Machine-learning estimates, not calculations

ML-estimated HSE06 run on MgO (Fm-3m), missing Mg atom next to a Mn interstitial (remark: shallow levels aren't counted) finished: transition level above valence band (0/-1) = 4.24 eV
surrogate HSE06 run on beta-Ga2O3 (C2/m), Sn substituting for Ga next to interstitial Li (remark: shallow levels aren't counted) finished: +2/0 charge-state transition energy above the VBM = 4.13 eV
estimated HSE06 run on monoclinic HfO2, Ti on the Hf sublattice with Ta at a site normally held by Hf as its nearest neighbour (remark: shallow levels aren't counted) finished: thermodynamic charge transition level (-1/-2) from the valence band = 5.28 eV
surrogate HSE06 run on wurtzite GaN, nearest-neighbour configuration of a single Nb atom replacing Ga and the W-on-Ga substitution (remark: shallow levels aren't counted) finished: +4/+3 level relative to the VBM = 0.89 eV